Surrogate-model predictions

## α-GaN, defect pair of interstitial gallium and oxygen on the nitrogen site
surrogate HSE06 hybrid DFT results
binding energy for n-type limit, E_F = E_c (> 0 is attractive): 0.82 eV

## sapphire (Al2O3), defect pair of fluorine in an interstitial position and iron on the aluminum site
ML-predicted HSE06 hybrid DFT results
binding energy for n-type limit, E_F = E_c (> 0 is attractive): -0.39 eV

## 4H-SiC (P63mc), defect pair of nickel in an interstitial position and bismuth on the silicon site
ML-predicted HSE06 hybrid DFT results
binding energy for (Bi_Si–Ni_i)⁰ formed from Bi_Si⁰ + Ni_i⁰ (> 0 is attractive): 0.57 eV

## monoclinic HfO2 (P21/c), Si on Hf's site next to Te on O's site
ML-estimated HSE06 hybrid DFT results
binding energy for (Si_Hf–Te_O)⁺⁶ formed from Si_Hf⁰ + Te_O⁺⁶ (> 0 is attractive): 2.97 eV

## cubic GaAs, defect pair of tantalum on the gallium site and a gallium-on-arsenic antisite defect
ML-predicted HSE06 hybrid DFT results
binding energy for (Ga_As–Ta_Ga)⁺¹ formed from Ga_As⁻¹ + Ta_Ga⁺² (> 0 is attractive): 1.19 eV

## beta-Ga2O3, defect pair of tellurium on the oxygen site and magnesium on the gallium site
ML-estimated HSE06 hybrid DFT results
binding energy for neutral pair from neutral constituents (> 0 is attractive): 1.33 eV

## monoclinic ZrO2 (P21/c), defect pair of carbon in an interstitial position and nitrogen on the oxygen site
surrogate HSE06 hybrid DFT results
binding energy for (N_O–C_i)⁺³ formed from N_O⁻¹ + C_i⁺⁴ (> 0 is attractive): 2.5 eV

## cubic BN, defect pair of a nitrogen monovacancy and germanium on the boron site
ML-estimated HSE06 hybrid DFT results
binding energy for n-type limit, E_F = E_c (> 0 is attractive): 6.57 eV

## low quartz (SiO2), defect pair of tin on the silicon site and arsenic on the oxygen site
ML-HSE06 hybrid DFT results
binding energy for (As_O–Sn_Si)⁺³ formed from As_O⁺³ + Sn_Si⁰ (> 0 is attractive): 2.54 eV

## beta-Si3N4, defect pair of potassium on the silicon site and aluminum on the silicon site
estimated HSE06 hybrid DFT results
binding energy for n-type limit, E_F = E_c (> 0 is attractive): -1.59 eV